Formula; Space group; Theory; Result
PdZrO₃(101̄0) surface; P6₃/mmc; ML-r²SCAN+rVV10; specific surface energy 1.2 J m⁻²
NiNd₂O(201̄) surface; C2/m; ML-RPBE; DFT (RPBE) adsorption energy for C* 2.3 eV